TiO2 (112) (I4_1/amd) with a ZrN (100) (Fm-3m) overlayer, lattice match 2
functional: ML-r2SCAN+rVV10
remark: this method failed a lab check
interfacial work of separation: 1.70 J m-2

Nb2Ca5(21-30) (P6/mmm)
functional: ML-r2SCAN meta-GGA
surface formation energy: 0.63 J m-2

Ca4LaO10B3 (Cm), Li(Ca) center
functional: ML-DD-RSH-CAM
remark: further charges may be stable
ε(−/0) − Ev: 2.26 eV

BL SbI3
functional: ML-r2SCAN+rVV10
remark: this method failed a lab check
work of adhesion: 0.192 J m-2

S impurity in Al at T = 550 K
functional: ML-r2SCAN meta-GGA
ΔG_seg (bulk → GB): -1.06 eV

BeLuRbS3(100) (Cmcm)
functional: ML-r2SCAN+rVV10
E_vac − E_VBM: 5.06 eV

SnMg6Ge5O18 (C2/c)
functional: ML-HSE06 hybrid DFT
ε_inf: 3.08

CuLuPbSe3 (Cmcm)
functional: ML-r2SCAN meta-GGA
conduction-band effective mass: 0.49 mₑ

Rb2UW2O10 (P-1), (100) surface
functional: ML-r2SCAN meta-GGA
E_vac − E_VBM: 5.48 eV

Ni4CaP (F-43m)
functional: ML-r2SCAN meta-GGA
plasma energy ħω_p: 2.93 eV

Co5FeHf2B2 (P4/mbm)
functional: ML-r2SCAN meta-GGA
plasma energy ħω_p: 2.53 eV

amorphous B39S61
functional: ML-r2SCAN with HSE06's shift
remark: a learned potential made the glass; this method failed a lab check
estimated optical band gap (Tauc): 3.27 eV

amorphous As48Ge17Se35
functional: ML-r2SCAN+D3
remark: a learned potential made the glass
estimated bandgap without tail states: 1.44 eV

YVO4 (100) (I4_1/amd) with a MgO (100) (Fm-3m) overlayer
functional: ML-r2SCAN+rVV10
remark: this method failed a lab check
interfacial work of separation: 0.74 J m-2

amorphous 46Ta2O5-39.4CaO-14.6SiO2 (mol%)
functional: ML-r2SCAN+rVV10
remark: a learned potential made the glass
tensile modulus: 82 GPa

GaYSrGeO6(11-2) (Pc)
functional: ML-r2SCAN+rVV10
surface formation energy: 1.56 J m-2

amorphous 82ZrO2-18TiO2 (mol%)
functional: ML-r2SCAN meta-GGA
remark: a learned potential made the glass
total dielectric constant (electronic + ionic): 24.8

BaCoNi4 (P-6m2), (11-20) surface
functional: ML-DFT (PBEsol)
work function Φ: 3.23 eV

amorphous Si0.65La0.19Al0.16O1.174N0.434
functional: ML-r2SCAN+rVV10
remark: a learned potential made the glass
E_form: -2.62 eV atom⁻¹

AlP0.3125Sb0.6875/InP0.875Sb0.125, pseudomorphic on Zn0.5625Cd0.4375Se(110)
functional: ML-HSE06+SOC
remark: this method failed a lab check
band offset VBM(AlP0.3125Sb0.6875) − VBM(InP0.875Sb0.125): 0.19 eV

KHgNO3Cl2 (P6_3/mmc)
functional: ML-r2SCAN+rVV10
shear modulus of elasticity: 7.6 GPa

Ga2Ra2S5(100) (Pbca)
functional: ML-r2SCAN+rVV10
E_vac − E_VBM: 4.88 eV

Ni6Hf5Ge(001) (Immm)
functional: ML-r2SCAN meta-GGA
work function Φ: 4.21 eV

Mg3V on amorphous HfO2
functional: ML-r2SCAN meta-GGA
remark: a learned potential made the glass
work of separation W_sep without relaxation: 1.90 J m-2